Machine-learning estimates, not calculations

When substitutional Sc on the Ga sublattice beside S substituting for O in monoclinic Ga2O3 is calculated with surrogate HSE06, the binding energy with pair and constituents neutral is -0.31 eV. When the Al_Zr-Si_O pair in monoclinic ZrO2 is calculated with ML-estimated HSE06, the binding energy (positive if they attract) (Al_Zr(-1) + Si_O(+6) → Al_Zr–Si_O(+5)) is 3.14 eV. We ran estimated HSE06 on a nearest-neighbor pair of interstitial cobalt and a vacancy on the silicon site in diamond cubic Si and found that its pair binding energy at total charge +1 is 1.15 eV. We ran estimated HSE06 on the Mo_Hf-Ni_i pair in ferroelectric orthorhombic HfO2 (remark: shallow levels aren't counted) and found that its +2/+1 level, VBM-referenced is 2.95 eV. When substitutional F on the O site immediately neighbouring Cu occupying one In site in c-In2O3 is calculated with ML-predicted HSE06, the fixed-charge binding energy (q = -1) is 1.22 eV. We ran surrogate HSE06 on a nearest-neighbor pair of Ca at an Al site and a Be_Al substitution in alpha-Al2O3 [R-3c] and found that its binding energy for E_F pinned at the conduction band's bottom is -0.29 eV. When Sn in interstitial configuration in the +2 charge state in GaP [F-43m] (zinc-blende) is calculated with ML-predicted r2SCAN, the migration barrier is 1.48 eV. When Si-site O with an adjacent Si vacancy in charge state +1 in SiC [F-43m] (3C) is calculated with estimated r2SCAN, the activation energy for migration is 7.07 eV. We ran ML-predicted HSE06 on P on Ga's site next to Si on Ga's site in wurtzite GaN [P63mc] and found that its Fermi-level-dependent binding energy at the valence band's top is -0.94 eV. When the nearest-neighbour pair of interstitial N and one C atom in place of a host Al atom in wurtzite AlN [P63mc] is calculated with estimated HSE06 (remark: shallow levels aren't counted), the position of the +2/+1 level above the VBM is 1.25 eV. When Ta on Hf's site next to Ti on Hf's site in Hf0.5Zr0.5O2 in hafnia's polar orthorhombic form, with Hf and Zr in alternate (001) planes is calculated with estimated HSE06, the binding energy associated with Ta_Hf(-1) + Ti_Hf(-1) → Ta_Hf–Ti_Hf(-2) is 0.09 eV. We ran estimated HSE06 on Hf replacing a Sn atom next to a Te atom occupying an O site in rutile SnO2 and found that its binding energy (positive if they attract) (Hf_Sn(0) + Te_O(+4) → Hf_Sn–Te_O(+4)) is 0.72 eV. When substitutional zinc on the silicon site neighboring the vanadium interstitial in low quartz (silica) is calculated with ML-estimated HSE (remark: shallow levels aren't counted), the donor level (+/0) above Ev is 2.96 eV. We ran ML-HSE06 on a Li_In substitution paired with a potassium atom at an interstitial site in CuAu-type InGaAs2 (an ordered alloy) and found that its neutral complex dissociation energy is 1.28 eV. We ran estimated HSE06 on substitutional Zn on the Ti site immediately neighbouring the As_Sr substitutional defect in tetragonal SrTiO3 [I4/mcm] (remark: shallow levels aren't counted) and found that its ε(+1/-1) above the valence band maximum is 1.54 eV. We ran ML-HSE06 on the 1NN complex of a vacant Zr site with Li at an interstitial site in zircon, ZrSiO4 and found that its reaction energy gain for v_Zr(+1) + Li_i(+1) → v_Zr–Li_i(+2) is 1.29 eV. We ran ML-estimated HSE06 on carbon in place of one zinc atom beside beryllium replacing a zinc atom in wurtzite ZnO and found that its binding energy (positive if they attract) (Be_Zn(0) + C_Zn(+2) → Be_Zn–C_Zn(+2)) is 0.46 eV. When C on Ga's site next to Re on Ga's site in zinc-blende GaAs [F-43m] is calculated with estimated HSE06, the complex binding energy for total charge +3 is -0.32 eV. When Zr on interstitial sites with charge +2 in rhombohedral LiTaO3 is calculated with ML-HSE06, the migration barrier is 2.03 eV. When a nearest-neighbor pair of Si in place of one Sc atom and a K_Sc substitution in bixbyite Sc2O3 is calculated with ML-predicted HSE06 (remark: shallow levels aren't counted), the location of ε(+3/+2) above the valence band edge is 0.04 eV. When the Sn_La-Sr_La complex in hexagonal La2O3 [P-3m1] is calculated with ML-estimated HSE06, the binding energy (positive if they attract) (Sn_La(+1) + Sr_La(0) → Sn_La–Sr_La(+1)) is 0.4 eV. We ran surrogate HSE06 on substitutional Sr on the Zn site next to the P-on-Te substitution in ZnTe [F-43m] and found that its binding energy when E_F lies at the conduction band's bottom is 0.29 eV.